Rough figures, taken from calculations and perturbed at random

{"compound": "MgO", "space_group": "Fm-3m", "system": "vacancy of O next to interstitial H", "method": "approximate HSE", "complex binding energy (energy cost of separating the pair) for (V_O–Hᵢ)⁺³ formed from V_O⁺² + Hᵢ⁺¹ [eV]": -0.91}
{"compound": "cuprite Cu₂O", "system": "Cl–Cl complex (ClO–ClO)", "method": "approximate HSE", "remark": "the host may rearrange around Cl_O(-1)", "complex binding energy (energy cost of separating the pair) for (Cl_O–Cl_O)⁰ formed from Cl_O⁻¹ + Cl_O⁺¹ [eV]": 1.03}
{"compound": "hexagonal GaN", "system": "vacancy–B complex (VN–BGa)", "method": "approximate HSE", "complex binding energy (energy cost of separating the pair) for Fermi level in the middle of the gap [eV]": 0.89}
{"compound": "Ga2O3", "space_group": "C2/m", "system": "Mg migration by the interstitial mechanism, β-phase, charge +2", "method": "approximate r²SCAN", "migration barrier along [0 1 0] [eV]": 0.56}
{"compound": "4H-SiC", "space_group": "No. 186", "system": "Mg–F complex (MgSi–FC)", "method": "approximate HSE", "complex binding energy (energy cost of separating the pair) for (F_C–Mg_Si)⁺¹ formed from F_C⁺³ + Mg_Si⁻² [eV]": 4.39}
{"compound": "B4 ZnO", "system": "S–Na complex (SO–NaZn)", "method": "approximate HSE", "remark": "Na_Zn–S_O(+5) can rearrange into a lower defect; the host may rearrange around Na_Zn–S_O(+5); Na_Zn–S_O(+5) may not be converged; a level of Na_Zn may be missing; the host may rearrange around S_O(+2)", "complex binding energy (energy cost of separating the pair) for Fermi level at the valence band maximum [eV]": 4.33}
{"compound": "monoclinic HfO₂", "space_group": "No. 14", "system": "O-site N (NO)", "method": "approximate HSE", "remark": "the host may rearrange around N_O(+6); N_O(+6) may not be converged; N_O(+5) may not be converged", "charge-state transition level (+5/+6) under the CBM [eV]": 5.7}
{"compound": "bixbyite In₂O₃", "space_group": "No. 206", "system": "O–Mo complex (Oᵢ–Mo_In)", "method": "approximate HSE", "complex binding energy (energy cost of separating the pair) for (Mo_In–Oᵢ)⁺¹ formed from Mo_In⁺¹ + Oᵢ⁰ [eV]": 2.22}
{"compound": "InGaZnO4", "space_group": "P2/m", "system": "Al on Ga's site next to interstitial O, an ordered alloy", "method": "approximate HSE", "complex binding energy (energy cost of separating the pair) for (Al_Ga–Oᵢ)⁻² formed from Al_Ga⁰ + Oᵢ⁻² [eV]": 0.19}
{"compound": "HfZrO₄", "space_group": "No. 7", "system": "Sr–La complex (SrHf–LaHf), alloy with ordered site occupancy", "method": "approximate HSE", "remark": "the host may rearrange around La_Hf–Sr_Hf(-1)", "complex binding energy (energy cost of separating the pair) for (La_Hf–Sr_Hf)⁻¹ formed from La_Hf⁻¹ + Sr_Hf⁰ [eV]": 0.06}
{"compound": "c-BN", "system": "H–C complex (Hᵢ–C_B)", "method": "approximate HSE", "complex binding energy (energy cost of separating the pair) for (C_B–Hᵢ)⁰ formed from C_B⁺¹ + Hᵢ⁻¹ [eV]": 3.14}
{"compound": "HfSiO4", "space_group": "I41/amd", "system": "N on O's site next to a vacancy of O", "method": "approximate HSE", "charge-state transition level (−1/+1) referenced to the VBM [eV]": 3.77}
{"compound": "low quartz (SiO₂)", "system": "K–C complex (Kᵢ–C_Si)", "method": "approximate HSE", "charge-state transition level (0/+1) referenced to the VBM [eV]": 5.18}
{"compound": "diamond cubic Si", "space_group": "Fd-3m", "system": "As on Si's site next to P on Si's site", "method": "approximate HSE", "complex binding energy (energy cost of separating the pair) for neutral defects [eV]": 0.68}
{"compound": "bixbyite Sc₂O₃", "space_group": "No. 206", "system": "Ga diffusing interstitially, +3 charge state", "method": "approximate r²SCAN", "migration barrier in all three dimensions [eV]": 1.9}
{"compound": "2H-AlN", "system": "S–S complex (SN–SN)", "method": "approximate HSE", "remark": "at or just beyond a band edge in HSE06", "charge-state transition level (−2/−1) referenced to the VBM [eV]": 5.6}